Rough figures, taken from calculations and perturbed at random

| Formula | System | Functional | Remark | Energy of the +1/-1 transition above the valence band top [eV] |
|---|---|---|---|---|
| monoclinic ZrO2 | nearest-neighbour pair of Ca occupying one Zr site and Nb substituting for Zr | approximate HSE06 | the host may rearrange around Ca_Zr–Nb_Zr(+1) | 1.55 |